Estimates, from a fitted model

For each compound: ML-estimated incompressibility [GPa]; ML-estimated thermal conductivity [W/(m K)]; ML-estimated Debye temperature [K]; ML-estimated elastic modulus E [GPa]; ML-estimated highest phonon frequency ω_max [cm⁻¹]
Ce3Ti3H4O14 107 2.80 448 132 1819
ZrAl2O5 179 7.1 710 265 878
monoclinic Ca1.01Sn1.01Fe0.01Ge0.196Si0.784O5 (space group C2/c, monoclinic) 123 2.74 493 138 985
Sr2Si2NiS7 (space group P-421m) 48.1 1.36 308 58 606
ZnGeO3 195 7.2 491 176 715
Mn1 O6 Si2 Sr1 93 2.93 505 128 1075
Al1 Fe1 Mn1 Ni1 143 10.9 427 192 325
Ba4IrO6 93 1.62 277 100 583
NbO2F0.75Br0.25 46.5 2.11 332 91 960
Rh1 Se1 Y1 112 8.3 270 109 216
CdTeO4 (space group P2/c) 126 6.4 345 119 749
Mn1 Te12 23.6 1.07 152 39.7 177
Al4 K4 Ni19 105 20.9 347 123 359
Fe1 Hg1 90 19.8 211 97 205
Sm2O2Al 101 7.3 359 142 464
B0.2Al0.8SbO4 142 10.6 553 188 1041